Machine-learning estimates, not calculations

## Cr3C2 (100) (Pnma) on top of CaS (100) (Fm-3m)
estimated r2SCAN+rVV10 results
remark: this method failed a lab check: work of separation
work of separation: 1.31 J/m²

## Fm-3m LiBr(100) on Im-3 IrP3(100)
estimated r2SCAN+rVV10 results
work of separation: 0.3 J/m²

## Ru (0001) (P6_3/mmc) on top of CoF2 (100) (P4_2/mnm)
estimated r2SCAN+rVV10 results
remark: this method failed a lab check: work of separation
work of separation: 0.95 J/m²

## NiSb (10-10) (P6_3/mmc) on top of W (110) (Im-3m)
estimated r2SCAN+rVV10 results
work of separation: 2.7 J/m²

## Co2Si (001) (Pnma) on top of Hf3Si2 (110) (P4/mbm)
estimated r2SCAN+rVV10 results
work of separation: 5.06 J/m²

## Cmce KO(110) on Fm-3m CaF2(110)
estimated r2SCAN+rVV10 results
work of separation: 0.67 J/m²

## MoB (001) (I4_1/amd) on top of IrGe4 (10-11) (P3_121)
estimated r2SCAN+rVV10 results
work of separation: 2.44 J/m²

## YPt2 (110) (Fd-3m) on top of MoS2 (0001) (R3m)
estimated r2SCAN+rVV10 results
remark: this method failed a lab check: work of separation
work of separation: 1.43 J/m²

## I4/mcm Ir3Si(001) on Im-3m Li(100)
estimated r2SCAN+rVV10 results
work of separation: 3.44 J/m²

## CuAlS2 (101) (I-42d) on top of BaSiF6 (11-20) (R-3m)
estimated r2SCAN+rVV10 results
work of separation: 0.37 J/m²

## Ti (10-10) (P6_3/mmc) on top of Co2MnSi (110) (Fm-3m)
estimated r2SCAN+rVV10 results
work of separation: 4.55 J/m²

## Cmcm ZrSi2(010) on P4/mmm Ba2Nb5O9(001)
estimated r2SCAN+rVV10 results
work of separation: 2 J/m²